Learned estimates of DFT results for materials that may not exist (not first-principles results):

Q: What does ML-HSE06+SOC give for Si/Al0.75Ga0.25As0.625P0.375 on GaAs(001) (remark: this method failed a lab check)?
A: The electron barrier from the first layer into the second is 0.6 eV.

Task: estimate the ML-HSE06+SOC result for the junction between Ga0.8125Al0.1875As and In0.375Al0.0625Ga0.5625P, coherently strained to (001)-oriented AlAs0.125P0.875 (remark: this method failed a lab check).
Answer: electron barrier from the first layer into the second 0.0 eV